{"compound": "amorphous Zr0.89Zn0.08Ta0.03 alloy", "method": "ML-r²SCAN", "remark": "a learned potential made the glass", "formation energy per atom [eV per atom]": 0.09}
{"compound": "junction between In0.375Ga0.625As0.6875Sb0.3125 and ZnMgSe (Zn content 81.25%) grown on ZnS0.5Te0.5(110)", "method": "ML-HSE06 + SOC", "remark": "this method failed a lab check", "valence band lineup (In0.375Ga0.625As0.6875Sb0.3125 measured from Zn0.8125Mg0.1875Se) [eV]": 1.68}
{"compound": "orthorhombic PbMg9Se2S8", "space_group": "Fddd", "method": "ML-HSE06", "estimated E_gap [eV]": 2.49}
{"compound": "C13H8BrNO3S", "space_group": "P-1", "method": "ML-HSE06", "estimated E_gap [eV]": 3.39}
{"compound": "FeNi3(111) (Pm-3m)/SrZrO3(100) (Pm-3m)", "method": "ML-r2SCAN+rVV10 with HSE06 band edges", "remark": "this method failed a lab check", "ΦBn [eV]": 1.92}
{"compound": "Pb(100)/monolayer Sb2Te3 contact", "method": "ML-r2SCAN+rVV10 with HSE06 band edges", "remark": "this method failed a lab check", "ΦBn [eV]": -0.22}
{"compound": "orthorhombic barium tellurate", "space_group": "Pbcn", "method": "ML-r²SCAN", "direction-averaged phonon thermal conductivity of the isotopically pure crystal at 300 K from the Boltzmann transport equation with r2SCAN [W m⁻¹ K⁻¹]": 2.17}
{"compound": "Fm-3m NaBr(110) on Fm-3m ScN(100)", "method": "ML-r2SCAN+rVV10", "remark": "this method failed a lab check", "W_sep [J/m^2]": 0.34}